Crystal  Space group  Theory  VBM depth below vacuum [eV]
Bi3 Sc1 Te6(1 0 -1) slab  P21/m  ML-r²SCAN+rVV10  4.70